Surrogate-model predictions for materials that may not exist (not first-principles results)

Calculations on Al1 As3 Ca3 Sb5 Sc1 Te6 [P1, No. 1] with ML-DFT-r2SCAN yield an estimated band gap of 0.4 eV.
With ML-DFT-r2SCAN, we obtain for Mg6Sn2N [P4/mmm] an estimated band gap of 0.0 eV.
With ML-DFT-r2SCAN, we obtain for MgAg6Zn [Amm2] an estimated band gap of 0.0 eV.
Calculations on Fe1 Mn1 Re1 Rh1 [P4/n, No. 85] with ML-DFT-r2SCAN yield an estimated band gap of 0.0 eV.
Calculations on Au6 Ca3 Hg2 Mg4 [C2/m, No. 12] with ML-DFT-r2SCAN yield an estimated band gap of 0.0 eV.
Calculations on Ga2Si2Se3S [R3m] with ML-DFT-r2SCAN yield an estimated band gap of 1.1 eV.
Calculations on Fe1 N36 Ti3 Zr31 [Pnnm, No. 58] with ML-DFT-r2SCAN yield an estimated band gap of 0.0 eV.
With ML-DFT-r2SCAN, we obtain for In9 Mg4 Y11 [I4/mmm, No. 139] an estimated band gap of 0.0 eV.